Surrogate-model predictions

| Compound | Method | Remark | Interfacial work of separation [J m⁻²] |
|---|---|---|---|
| R-3m Y2C(0001) on P6/mmm TiB2(10-11) | surrogate r2SCAN+rVV10 | - | 2.84 |
| K2S(111) [Fm-3m] on top of KCl(110) [Fm-3m] | surrogate r2SCAN+rVV10 | - | 0.27 |
| R-3m PtCoO2(11-20) on Ibam Ba2ZnBi2(011) | surrogate r2SCAN+rVV10 | this method failed a lab check: work of separation | 1.72 |
| Fm-3m Co(110) on R3m CsGeI3(11-20) | surrogate r2SCAN+rVV10 | this method failed a lab check: work of separation | 1.55 |
| P4/mmm NbRu(101) on R-3m PtCoO2(01-12) | surrogate r2SCAN+rVV10 | - | 3.71 |
| Pm-3m NiAl(110) on Pm-3m BaNbO3(100) | surrogate r2SCAN+rVV10 | - | 1.86 |
| GaN(110) [F-43m] on top of SrSi6N8(100) [Imm2] | surrogate r2SCAN+rVV10 | - | 1.66 |
| CoSi2(111) [Fm-3m] on top of NbN(100) [Fm-3m] | surrogate r2SCAN+rVV10 | - | 2.29 |
| Cmcm MgTi2O5(110) on P2/c YTaO4(001) | surrogate r2SCAN+rVV10 | - | 1.34 |
| Y2BiO2(101) [I4/mmm] on top of LaOS(110) [Cmce] | surrogate r2SCAN+rVV10 | this method failed a lab check: work of separation | 1.97 |
| WC(10-10) [P-6m2] on top of Fe4N(111) [Pm-3m] | surrogate r2SCAN+rVV10 | - | 5.45 |
| Zr2Se(010) [Pnnm] on top of Pa(101) [I4/mmm] | surrogate r2SCAN+rVV10 | - | 3 |
| CsPbBr3(010) [Pnma] on top of TiNiSn(110) [F-43m] | surrogate r2SCAN+rVV10 | - | 1.1 |
| ScTe(10-10) [P63/mmc] on top of Ni2B(101) [I4/mcm] | surrogate r2SCAN+rVV10 | - | 1.64 |
| CdF2(110) covered by AgMg(110) | surrogate r2SCAN+rVV10 | this method failed a lab check: a work of adhesion's change between two substrates | 1.98 |
| CoSn(0001) [P6/mmm] on top of HfTe2(0001) [P-3m1] | surrogate r2SCAN+rVV10 | - | 0.87 |
| BaMg2As2(0001) [P-3m1] on top of LiBr(110) [Fm-3m] | surrogate r2SCAN+rVV10 | - | 0.42 |
| V3S(101) [I-42m] on top of Si2N2O(110) [Cmc21] | surrogate r2SCAN+rVV10 | this method failed a lab check: work of separation | 2.82 |
| Bi2O2Te(103) [I4/mmm] on top of GaSb(110) [F-43m] | surrogate r2SCAN+rVV10 | - | 0.67 |
| Sc(0001) on RhSi(110) (FeSi structure) | surrogate r2SCAN+rVV10 | this method has passed no lab check, and failed one on pairs that react | 3.72 |
| Co2MnGe(111) [Fm-3m] on top of Cu3Al(021) [Pmmn] | surrogate r2SCAN+rVV10 | - | 3.79 |
| YMg(100) [Pm-3m] on top of Ti3SiC2(0001) [P63/mmc] | surrogate r2SCAN+rVV10 | - | 3.5 |
| TiRu(100) [Pm-3m] on top of Nb2Se(100) [C2/m] | surrogate r2SCAN+rVV10 | - | 3.17 |
| Cu2SnTe3(101) [Imm2] on top of CaCrO4(100) [I41/amd] | surrogate r2SCAN+rVV10 | this method failed a lab check: work of separation | 0.51 |
| Ta2N(11-2-1) [P-31m] on top of SiS2(100) [Ibam] | surrogate r2SCAN+rVV10 | this method failed a lab check: work of separation | 0.88 |
| TaGe2(10-10) [P6222] on top of Mo3Al2C(110) [P4132] | surrogate r2SCAN+rVV10 | - | 3.7 |
| Pnma PtGe(001) on P4mm BaTiO3(100) | surrogate r2SCAN+rVV10 | this method failed a lab check: work of separation | 1.27 |
| V2B3(010) [Cmcm] on top of Sb(0001) [R-3m] | surrogate r2SCAN+rVV10 | - | 2.05 |
| InBO3(10-11) [R-3c] on top of ZnPtF6(01-12) [R-3] | surrogate r2SCAN+rVV10 | - | 0.52 |
| AlTi4N3(0001) [P63/mmc] on top of HfTe5(010) [Cmcm] | surrogate r2SCAN+rVV10 | - | 2.13 |
| Li2ZrF6(10-10) [P-31m] on top of TeO3(10-11) [R-3c] | surrogate r2SCAN+rVV10 | - | 0.74 |
| PbS(100) [Fm-3m] on top of RbCl(100) [Fm-3m] | surrogate r2SCAN+rVV10 | - | 0.24 |